| Compound | Space group | Case | Method | Remark | Result |
|---|---|---|---|---|---|
| ScPt$_{3}$ on top of AlN(10$\bar{1}$0) | - | - | ML-r2SCAN | - | interface energy 1.88 J/m² |
| Ca(111) on B-terminated W$_{2}$B(001) | - | - | ML-r2SCAN+rVV10 | this method failed a lab check | work of separation 2.44 J/m² |
| HfSi$_{2}$ on top of 4H-SiC(0001) | - | - | ML-r2SCAN with HSE06 band edges | this method failed a lab check | electron barrier 1.24 eV |
| Co$_{68}$Sc$_{18}$B$_{14}$ metallic glass | - | - | ML-r2SCAN | a learned potential made the glass | formation energy -0.08 eV/atom |
| Al$_{2}$NiS$_{14}$V$_{6}$ | Cm | - | ML-r2SCAN | - | electron effective mass 4.8 electron masses |
| a-SiO$_{2}$-Ta$_{2}$O$_{5}$ (molar ratio 86.4:13.6) | - | - | ML-r2SCAN with HSE06's shift | a learned potential made the glass; this method failed a lab check | estimated Tauc gap 5.46 eV |
| B$_{4}$P$_{3}$Si | P$\bar{4}$3m | - | ML-r2SCAN | - | formation energy -0.17 eV per atom |
| NiZn$_{2}$ | Cmmm | - | ML-r2SCAN | - | shear modulus 52 GPa |
| Hf$_{2}$S$_{6}$Sb(010) slab | P$\bar{1}$ | - | ML-r2SCAN+rVV10 | - | surface energy 0.23 J/m² |
| Hg$_{0.3125}$Cd$_{0.6875}$S/InP interface, coherently strained to (001)-oriented InP | - | - | ML-HSE06 + SOC | this method failed a lab check | electron barrier from the first layer into the second 0.51 eV |
| Si$_{0.125}$Ge$_{0.875}$/Ge interface, coherently strained to (110)-oriented Si$_{0.84375}$Ge$_{0.15625}$ | - | - | ML-HSE06 + SOC | this method failed a lab check | electron barrier from the first layer into the second 0.00 eV |
| Bi2P4O13 | C2/c | C on O's site | ML-r2SCAN with HSE06 band edges | further charges may be stable | transition level above valence band (0/-1) 2.85 eV |
| Mg impurity in Ag at T = 650 K | - | - | ML-r2SCAN | - | free energy of segregation to grain boundaries -0.13 eV |
| La2RuPN | P4/nmm | - | ML-HSE06 | - | estimated band gap 0.00 eV |
| amorphous La50Ti39W11 oxide | - | - | ML-r2SCAN | a learned potential made the glass | static dielectric constant 23.0 |
| 2L-FeNiSe$_{4}$ | - | - | ML-r2SCAN+rVV10 | this method failed a lab check | work of separation 0.507 J/m² |
| Ga$_{3}$N$_{20}$O$_{56}$Rh | P1 | - | ML-r2SCAN+rVV10 | - | electron effective mass 28 electron masses |
| SeSi$_{2}$Te$_{2}$(100) slab | Cmc2$_{1}$ | - | ML-r2SCAN+rVV10 | - | work function 4.78 eV |
| NiPd2Ru | Fm-3m | (331) surface | ML-r2SCAN | - | surface energy 1.91 J/m² |
| Al3LiRb2F12 | #166 | fluorine vacancy (V_F) | ML-r2SCAN with HSE06 band edges | further charges may be stable | transition level above valence band (+1/0) 7.61 eV |
| a-Al$_{2}$O$_{3}$-SnO$_{2}$ (molar ratio 62.6:37.4) | - | - | ML-r2SCAN+rVV10 | a learned potential made the glass | density 4.24 g/cm³ |
| H$_{25}$C$_{31}$N$_{7}$O$_{10}$ | P$\bar{4}$2m | - | ML-r2SCAN+rVV10 | - | electron effective mass 10.9 electron masses |
| a-Ta$_{2}$O$_{5}$-Ga$_{2}$O$_{3}$ (molar ratio 78:22) | - | - | ML-r2SCAN | a learned potential made the glass | static dielectric constant 15.9 |
| In$_{2}$Na$_{2}$S$_{5}$Zn | C2 | - | ML-HSE06 | - | estimated band gap 2.82 eV |